compound, symmetry, method, Drude plasma energy ħΩ_p [eV]
Ta4Ir5Zn, "P4/mmm, No. 123", ML-r²SCAN, 6.64
Au5NS4, I4/mmm, ML-r²SCAN, 3.29